Estimates, from a fitted model

Columns: ML-estimated band gap energy [eV]; ML-estimated shear modulus [GPa]
TlScSe2O6 | 4.48 17.5
SrAgS0.08Se0.92F | 2.27 29.8
CuI2 | 1.48 8.8
Ag2Mn2Cu2BaO11 | 0.67 23.3
In2Fe0.18Te2.82 [F-43m, no. 216] | 0.79 13.0
NaCs3Si3S8 | 3.88 8.6
Co3Sb6Se26Sn2Y4 | 0.71 20.2
Al0.18In0.82CuS2 | 1.67 27.4
Rb0.92K0.08AsSe2 | 1.83 8.3
ErScO3 | 5.87 91
Cu4Pd7S16 | 0.56 25.4
Br13Cu2Ge3Rb3 | 2.39 6.9
Er2Te0.25Se0.75O2 | 2.68 53
IrK3Br7 | 1.26 6.1
Ru2MgS5 | 0.81 47.7
PSI | 2.31 8.7
Ru0.9Ir0.1O2 | 0.56 101
InCoSm3O7 | 2.60 61
LiIn2Te4Cu | 1.22 15.5
Pb0.86Ag0.14Se | 0.39 20.0
ScC3S4I4H6 | 2.12 5.8
KAg3S2 | 1.29 14.4
Cu0.645Ga0.615Ge0.38O0.1S1.9 | 2.32 30.5
Sr8.007Ge2.043Sm1.9872Bi5.9618Se24 | 0.96 21.3
ScCsS2 | 3.18 30.0
Ho0.13Lu0.87AsO4 | 5.66 63
CCrO3 | 3.28 76
PtSr15Ba3Cs2S20 | 3.01 28.4
CeTa0.6Ti0.4S4 | 0.94 28.5
InSb0.37As0.63 | 0.13 26.0
V1.2Fe0.8Te2O9 [Fdd2, no. 43] | 2.01 38.9
NaTlHgSe3 | 1.60 10.9